Learned estimates of DFT results for possibly hypothetical materials (not calculations).

At the ML-r²SCAN level, gallium in silver at 750 K shows a free energy of segregation to grain boundaries of -0.19 eV.